crystal	symmetry	method	reflectance at 550 nm [%]
Sb6Si2Te3S	C2/m, #12	ML-DFT (r2SCAN)	62.1
La2CaIn9	R-3m, #166	ML-DFT (r2SCAN)	69.4